Approximate values from a learned model for materials that may not exist (not calculations)

Calculations on the (10-11) surface plane of trigonal Li2PbSiO4 (P3121, trigonal) with ML-r²SCAN yield an estimated Eg,surf of 3.40 eV.
With ML-r2SCAN+rVV10, we obtain for the (031) surface of Mg2SnSe4 (Pnma) an estimated Eg,surf of 1.46 eV.